Calculated results with some random noise added

1. ordered Hf0.5Zr0.5O2 [No. 7], yttrium–tungsten defect pair (Y_{Zr}–W_{Hf}), chemically ordered alloy: approximate hybrid DFT (HSE06) (remark: some electrons of W_Hf–Y_Zr(-4) may be the host's own; some electrons of W_Hf(-3) may be the host's own) complex binding energy (W_{Hf}^3- + Y_{Zr}^- -> (W_{Hf}–Y_{Zr})^4-, isolated defects minus complex) -0.01 eV
2. diamond (C), carbon–arsenic defect pair (C_{i}–As_{C}): approximate hybrid DFT (HSE06) complex binding energy (Fermi energy at the valence band edge, isolated defects minus complex) 0.54 eV
3. bixbyite Sc2O3, vacancy–zirconium defect pair (V_{Sc}–Zr_{Sc}): approximate hybrid DFT (HSE06) complex binding energy (Zr_{Sc}^+ + V_{Sc}^3- -> (Zr_{Sc}–V_{Sc})^2-, isolated defects minus complex) 1.01 eV
4. zincblende GaAs [No. 216], carbon–beryllium defect pair (C_{As}–Be_{Ga}): approximate hybrid DFT (HSE06) complex binding energy (Be_{Ga}^- + C_{As}^- -> (Be_{Ga}–C_{As})^2-, isolated defects minus complex) -0.24 eV